## PtAs2 (Pa-3), Se on As's site
ML-hybrid DFT (HSE06) results
remark: further charges may be stable
trap level Et − Ev (+1/0): 0.57 eV

## Ca2LaNbO6 (Pc), Mg replacing Nb
ML-hybrid DFT (HSE06) results
remark: further charges may be stable
trap level Et − Ev (+1/0): 1.01 eV

## InVO4 (I-4), V on In's site
ML-hybrid DFT (HSE06) results
remark: further charges may be stable
trap level Et − Ev (+1/0): 2.63 eV

## Ag3Sc(PO4)2 (C2/m), Sc interstitial
ML-hybrid DFT (HSE06) results
remark: further charges may be stable
trap level Et − Ev (+1/0): 3.07 eV

## K3VO3S (P2_1/m), Sc replacing K
ML-r2SCAN with HSE06 band edges results
remark: further charges may be stable
trap level Et − Ev (+1/0): 3.39 eV

## NbS4 (C2/c), As on S's site
ML-hybrid DFT (HSE06) results
remark: further charges may be stable
trap level Et − Ev (+1/0): 0.11 eV

## BaNb2O6 (barium metaniobate) (P2_1/c), S replacing O
ML-r2SCAN with HSE06 band edges results
remark: further charges may be stable
trap level Et − Ev (+1/0): 1.92 eV

## Ga8As7P (F-43m), Se on P's site
ML-hybrid DFT (HSE06) results
remark: further charges may be stable
trap level Et − Ev (+1/0): 1.49 eV

## PSeS (P2_1/c), F replacing S
ML-hybrid DFT (HSE06) results
remark: further charges may be stable
trap level Et − Ev (+1/0): 0.86 eV

## Na3NbO4 (I-43m), O vacancy
ML-DD-RSH-CAM results
remark: further charges may be stable
trap level Et − Ev (+1/0): 5.42 eV

## SrFe2Ge2O8 (P21/c), Sb on Ge's site
ML-r2SCAN with HSE06 band edges results
remark: further charges may be stable
trap level Et − Ev (+1/0): 3.08 eV

## SnCF8 (Pc), F interstitial
ML-hybrid DFT (HSE06) results
remark: further charges may be stable
trap level Et − Ev (+1/0): 1.57 eV

## double perovskite barium indium niobate, Cl replacing O
ML-hybrid DFT (HSE06) results
remark: further charges may be stable
trap level Et − Ev (+1/0): 4.18 eV

## Sr5Ga6O14 (P2_1/c), Mn replacing Ga
ML-hybrid DFT (HSE06) results
remark: further charges may be stable
trap level Et − Ev (+1/0): 2.05 eV

## La2WO5(O2) (P3), O interstitial
ML-hybrid DFT (HSE06) results
remark: further charges may be stable
trap level Et − Ev (+1/0): 1.20 eV

## Ca4GeSeO5 (P-4m2), Ge vacancy
ML-hybrid DFT (HSE06) results
remark: further charges may be stable
trap level Et − Ev (+1/0): 0.97 eV

## KAsF6 (potassium hexafluoroarsenate) (R-3m), Sn replacing As
ML-DD-RSH-CAM results
remark: further charges may be stable
trap level Et − Ev (+1/0): 3.47 eV

## Ca3SnO (Pm-3m), Sn vacancy
ML-r2SCAN with HSE06 band edges results
remark: further charges may be stable
trap level Et − Ev (+1/0): 0.29 eV

## Zr3N4 (zirconium(IV) nitride) (R-3m), N vacancy defect
ML-DD-RSH-CAM results
remark: further charges may be stable
trap level Et − Ev (+1/0): 2.06 eV

## MgWMoN4 (R3m), Si replacing W
ML-hybrid DFT (HSE06) results
remark: further charges may be stable
trap level Et − Ev (+1/0): 0.01 eV

## Sc2Al10C8SO (F-43m), Sc vacancy defect
ML-r2SCAN with HSE06 band edges results
remark: further charges may be stable
trap level Et − Ev (+1/0): 0.44 eV

## Na2ZrSi3O9 (Pm), Sc replacing Zr
ML-r2SCAN with HSE06 band edges results
remark: further charges may be stable
trap level Et − Ev (+1/0): 0.78 eV

## KTcO4 (potassium pertechnetate) (I4_1/a), Cl replacing O
ML-hybrid DFT (HSE06) results
remark: further charges may be stable
trap level Et − Ev (+1/0): 2.74 eV

## Ba5Sr10Al3Ga2O20F5 (P-1), F vacancy defect
ML-hybrid DFT (HSE06) results
remark: further charges may be stable
trap level Et − Ev (+1/0): 3.85 eV

## Ca5V6CdNiSe16 (P1), P replacing Ca
ML-hybrid DFT (HSE06) results
remark: further charges may be stable
trap level Et − Ev (+1/0): 0.74 eV

## Li3MgNbO5 (P-1), Mg interstitial
ML-DD-RSH-CAM results
remark: further charges may be stable
trap level Et − Ev (+1/0): 5.83 eV

## PdP2 (palladium diphosphide) (C2/c), O replacing P
ML-hybrid DFT (HSE06) results
remark: further charges may be stable
trap level Et − Ev (+1/0): 0.68 eV

## Ba3NiPtO6 (R-3c), O vacancy
ML-r2SCAN with HSE06 band edges results
remark: further charges may be stable
trap level Et − Ev (+1/0): 1.28 eV

## La24HfTi11O60 (Pm), La interstitial
ML-r2SCAN with HSE06 band edges results
remark: further charges may be stable
trap level Et − Ev (+1/0): 4.30 eV

## Li2Pt(IO3)6 (P3), H interstitial
ML-DD-RSH-CAM results
remark: further charges may be stable
trap level Et − Ev (+1/0): 3.00 eV

## Hf3SnS8 (Pba2), Hf-on-Sn antisite defect
ML-hybrid DFT (HSE06) results
remark: further charges may be stable
trap level Et − Ev (+1/0): 0.03 eV